tellurium silicon aluminum titanium oxide glass (Si/(Te+Si+Al+Ti) = 0.22, Al/(Te+Si+Al+Ti) = 0.07, Ti/(Te+Si+Al+Ti) = 0.07) / ML-r2SCAN with HSE06's shift (remark: a learned potential made the glass; this method failed a lab check) / RI at 633 nm: 2.00
AlAuTe₂ (space group #72), substitutional F on the Te site, growth conditions giving the lowest defect formation energy / ML-r2SCAN+rVV10 with HSE06 band edges (remark: further charges may be stable) / E_f(q = +1, EF = E_VBM): 1.6 eV
dysprosium arsenate (DyAsO₄) (space group #141) / ML-r2SCAN / lattice vibrational free energy at 200 K: 62 meV/atom
CoF₄Na₂ (space group #62) / ML-r2SCAN+U / spacing of the two lowest conduction bands in the spin channel of the CBM: 0.0 eV
AuK₅PdSe₂ (space group #123) / ML-r2SCAN+rVV10 / hole effective mass along [001]: 5 mₑ
H₄NRe (space group #79) / ML-r2SCAN+rVV10 / max. phonon frequency: 2775 1/cm
Br₂CdO₂Pb₂ (space group #12) / ML-r2SCAN+rVV10 / predicted Eg (direct): 2.8 eV
BHoMn (space group #62) / ML-r2SCAN / stiffness coefficient c44: 86 GPa
La4Y2SiSb3Se2 (space group C2/m) / ML-r2SCAN+rVV10 / interband imaginary permittivity ε″ at 1.25 eV: 7
AuInMg₆ (space group #187) / ML-r2SCAN / stiffness coefficient c13: 32 GPa
La₃Rh₂Y₂ (space group #12) / ML-r2SCAN / interband imaginary permittivity ε″ at 5 eV: 6.2
TaNi7Pt4 (space group P-1) / ML-r2SCAN / hyperbolic window width: 0.00 eV
Bi(0001) on Li2O(111) (antifluorite structure) / ML-r2SCAN+rVV10 / equilibrium interfacial distance d0: 3.0 Å
ZnGaSnSb3 (space group Pm) / ML-r2SCAN+rVV10 / real part of the dielectric function at 633 nm: 15
CsS₂Sc (space group #166) / ML-r2SCAN+rVV10 / Debye temperature from the mean phonon frequency: 340 K
Ca₂MnO₆Ti (space group #14) / ML-r2SCAN+U / predicted band gap in the presence of spin-orbit coupling: 2.0 eV